Predictions of a model fitted to DFT for known or invented materials (not first-principles results).

Within ML-r²SCAN+rVV10 with HSE06 band edges, an I4/mcm TlInTe2(100)/F-43m ZnS(110) stack is found to have a VBM of the film relative to the substrate of 0.96 eV.
Within ML-r²SCAN+rVV10 with HSE06 band edges, a Pna2_1 ZnSiN2(010)/Fd-3m La2Zr2O7(110) stack is found to have a VBM of the film relative to the substrate of 0.87 eV.
an Ia-3 In2O3(110)/Cmce LaOS(201) stack was studied in ML-r²SCAN+rVV10 with HSE06 band edges, where its VBM of the film relative to the substrate equals -2.34 eV.
Within ML-r²SCAN+rVV10 with HSE06 band edges, P63/mmc MoTe2(0001) on Cc Cu2GeS3(010) is found to have a VBM of the film relative to the substrate of 0.35 eV.
Within ML-r²SCAN+rVV10 with HSE06 band edges, a Pnma BaH2(100)/R-3m KDyS2(10-14) stack (remark: 4f levels left out) is found to have a VBM of the film relative to the substrate of -0.03 eV.
a Cmc2_1 Ag2GeS3(110)/C2/m Ga2O3(100) stack was studied in ML-r²SCAN+rVV10 with HSE06 band edges, where its VBM of the film relative to the substrate equals 2.42 eV.
Within ML-r²SCAN+rVV10 with HSE06 band edges, a Pnma CuSbS2(001)/P-3m1 ZrS2(0001) stack is found to have a VBM of the film relative to the substrate of 0.74 eV.
Within ML-r²SCAN+rVV10 with HSE06 band edges, a Fm-3m CdO(100)/P4_2/nmc Zn3P2(001) stack is found to have a VBM of the film relative to the substrate of -1.75 eV.
a P-3m1 CaO2H2(0001)/Fm-3m Rb2O(111) stack was studied in ML-r²SCAN+rVV10 with HSE06 band edges, where its VBM of the film relative to the substrate equals -3.24 eV.
P63/mmc BN(0001) on I4mm Pb2ZrTiO6(110) [perovskite (100)] was studied in ML-r²SCAN+rVV10 with HSE06 band edges, where its VBM of the film relative to the substrate equals -1.03 eV.
Within ML-r²SCAN+rVV10 with HSE06 band edges, a Pnma YAlO3(100)/Cmcm La3TaO7(001) stack is found to have a VBM of the film relative to the substrate of -0.98 eV.
an I4_1/amd GdVO4(110)/Fdd2 PtF4(010) stack was studied in ML-r²SCAN+rVV10 with HSE06 band edges (remark: 4f levels left out), where its VBM of the film relative to the substrate equals -0.07 eV.
a Pnma SrGd2O4(100)/R-3m RbSmO2(10-14) stack was studied in ML-r²SCAN+rVV10 with HSE06 band edges (remark: 4f levels left out), where its VBM of the film relative to the substrate equals 0.00 eV.
Within ML-r²SCAN+rVV10 with HSE06 band edges, a P4/nmm BiOI(001)/P2/c MgWO4(110) stack is found to have a VBM of the film relative to the substrate of 1.66 eV.
Within ML-r²SCAN+rVV10 with HSE06 band edges, a Fd-3m C(111)/C2/m N2Te3(201) stack is found to have a VBM of the film relative to the substrate of -1.20 eV.
Within ML-r²SCAN+rVV10 with HSE06 band edges, a Fm-3m GeTe(111)/Fd-3m MgIn2S4(100) stack is found to have a VBM of the film relative to the substrate of 2.57 eV.
an I4/mmm Ba2SnO4(001)/P-1 HfZrO4(001) [baddeleyite (001)] stack was studied in ML-r²SCAN+rVV10 with HSE06 band edges, where its VBM of the film relative to the substrate equals 0.28 eV.
a Fm-3m LuN(100)/P-3m1 BaMg2Bi2(0001) stack, fit 2 was studied in ML-r²SCAN+rVV10 with HSE06 band edges, where its VBM of the film relative to the substrate equals -1.10 eV.
a R-3m NaTlO2(10-14)/P3_121 BaZnO2(01-12) stack was studied in ML-r²SCAN+rVV10 with HSE06 band edges, where its VBM of the film relative to the substrate equals -0.52 eV.
Within ML-r²SCAN+rVV10 with HSE06 band edges, a P6_3mc ZnO(11-20)/Fd-3m Si(100) stack is found to have a VBM of the film relative to the substrate of -2.19 eV.
a Pa-3 SrN2O6(100)/Fm-3m AgCl(100) stack was studied in ML-r²SCAN+rVV10 with HSE06 band edges, where its VBM of the film relative to the substrate equals -3.43 eV.
an Ibam SiS2(010)/R3m BaTiO3(11-20) stack was studied in ML-r²SCAN+rVV10 with HSE06 band edges, where its VBM of the film relative to the substrate equals -0.04 eV.
Within ML-r²SCAN+rVV10 with HSE06 band edges, an I4/mmm PbF4(001)/P6_3/mmc WSe2(0001) stack is found to have a VBM of the film relative to the substrate of -3.70 eV.
Within ML-r²SCAN+rVV10 with HSE06 band edges, a R-3m Th3N4(0001)/Pnnm FeSe2(001) stack is found to have a VBM of the film relative to the substrate of -0.16 eV.
I4/mmm Ca4Bi2O(001) on I-42d ZnSnP2(101) was studied in ML-r²SCAN+rVV10 with HSE06 band edges, where its VBM of the film relative to the substrate equals 0.93 eV.
a Fm-3m Cs2PtCl6(111)/P6_3/mmc MoTe2(0001) stack was studied in ML-r²SCAN+rVV10 with HSE06 band edges, where its VBM of the film relative to the substrate equals -2.24 eV.
Within ML-r²SCAN+rVV10 with HSE06 band edges, a P6_322 CaTa4O11(11-20)/P6_3mc BeO(10-10) stack is found to have a VBM of the film relative to the substrate of 0.39 eV.
a Pbam PbZrO3(001)/R-3m Al4C3(0001) stack was studied in ML-r²SCAN+rVV10 with HSE06 band edges, where its VBM of the film relative to the substrate equals -2.03 eV.
Within ML-r²SCAN+rVV10 with HSE06 band edges, P42/mnm MgF2(100) on Fm-3m Ba2MgWO6(100) is found to have a VBM of the film relative to the substrate of -3.25 eV.
a Fm-3m Ar(111)/Fm-3m CaS(100) stack was studied in ML-r²SCAN+rVV10 with HSE06 band edges, where its VBM of the film relative to the substrate equals -5.88 eV.
Within ML-r²SCAN+rVV10 with HSE06 band edges, a R-3 MgTiO3(01-12)/Fm-3m MgO(100) stack is found to have a VBM of the film relative to the substrate of -0.22 eV.
Within ML-r²SCAN+rVV10 with HSE06 band edges, a Cmc2_1 BaMgF4(010)/I-4 ZnGa2Se4(001) stack is found to have a VBM of the film relative to the substrate of -5.20 eV.